compound & symmetry & system & functional & remark & result \\
\hline
InAs(110) covered by VNi3(101) & - & - & ML-r²SCAN+rVV10 with HSE06 band edges & this method failed a lab check & n-type Schottky barrier height -0.4 eV \\
AlTi3N5 & I-4m2 & - & ML-DFT (r2SCAN) & - & predicted electronic band gap 0.0 eV \\
a-La0.58Ta0.22Nb0.2O1.92 & - & - & ML-DFT (r2SCAN) & a learned potential made the glass & static dielectric constant ε0 23 \\
Na4Sn3GeO6 & R3 & - & ML-hybrid DFT (HSE06) & - & predicted electronic band gap 2.0 eV \\
monolayer WSi2N4 on TiS2 & - & - & ML-r²SCAN+rVV10 & - & Wad (unrelaxed) 0.3 J/m2 \\
non-crystalline (HfO$_{2}$)$_{0.798}$(Ta$_{2}$O$_{5}$)$_{0.06}$(SiO$_{2}$)$_{0.109}$(Li$_{2}$O)$_{0.033}$ & - & - & ML-DFT (r2SCAN) & a learned potential made the glass & static dielectric constant ε0 17 \\
ordered BeSn0.5Ge0.5As2 & I-4 & Se replacing As (Se_As) & ML-hybrid DFT (HSE06) & further charges may be stable & (0/1-) thermodynamic transition level above the valence band edge 1.2 eV \\
RuSiTa (110) & Pnma & - & ML-DFT (r2SCAN) & - & vacuum work function 4.4 eV \\
I4/mmm Y2BiO2(103) on Pmc21 AlInN2(010) [wurtzite (10-10)] & - & - & ML-r²SCAN+rVV10 with HSE06 band edges & this method failed a lab check & n-type Schottky barrier height 0.6 eV \\
a-Ta0.8Ge0.2O2.06N0.23 deposited on 4H-SiC & - & - & ML-r²SCAN with hybrid band edges & a learned potential made the glass; this method failed a lab check & conduction band offset ΔEc (positive if lower in 4H-SiC) 0.3 eV \\
a-Ge43S15Se42 & - & - & ML-r²SCAN+rVV10 & a learned potential made the glass & density ρ 4.3 g/cc \\
Ca7P10 & Fdd2 & - & ML-r²SCAN+rVV10 & - & formation energy -1.1 eV per atom \\
K2ScBO4 & I-4 & - & ML-DFT (r2SCAN) & without LO-TO splitting & maximum zone-center phonon frequency (no LO-TO splitting) 957 cm^-1 \\
a-SiAlOxNy (Si:Al = 69:31, O:N = 90:10) & - & - & ML-r²SCAN with HSE06's shift & a learned potential made the glass; this method failed a lab check & predicted Eg (Tauc) 6.2 eV \\
PbGeSe2 & Pmc21 & - & ML-r²SCAN+D4 & - & predicted electronic band gap 1.0 eV \\
β-In0.25Ga1.75O3/β-Al0.75Ga1.25O3 on β-Al0.75Ga1.25O3(010) & - & - & an ML model of a dielectric-dependent hybrid + spin-orbit coupling & this method failed a lab check & valence band offset ΔEv (positive if lower in β-Al0.75Ga1.25O3) 0.0 eV \\
Br2HgNO3Rb & P6_3/mmc & - & ML-r²SCAN+rVV10 & - & average electron effective mass 1.0 m₀ \\
Mo(110)/1L-phosphorene junction & - & - & ML-r²SCAN+rVV10 & - & Wad (unrelaxed) 4.8 J/m2 \\
B4Pd3Sc & P6_3/m & - & ML-DFT (r2SCAN) & - & shear modulus 72 GPa \\
FeNa4O4 & P-1 & - & ML-r²SCAN+U and HSE06 & - & low-frequency dielectric constant 8 \\
Ba3NbO9V & P1 & - & ML-DFT (r2SCAN) & - & ε∞ (r2SCAN) 3.6 \\
MnP4 & P-1 & N replacing P (N_P), in the growth regime where the defect forms most readily & ML-r²SCAN with HSE06 band edges & further charges may be stable & formation energy for EF in the middle of the band gap 2.2 eV \\
ZrGe2(010)/InN(11-20) interface, lattice match 3 & - & - & ML-r²SCAN+rVV10 & this method failed a lab check & work of separation 2.5 J/m2 \\
SrSnO3/K0.5Ag0.5SbO3 heterojunction on La0.5Bi0.5Ga0.25Sc0.75O3(001) & - & - & an ML model of a dielectric-dependent hybrid + spin-orbit coupling & this method failed a lab check & conduction band offset ΔEc (positive if lower in SrSnO3) -2.3 eV \\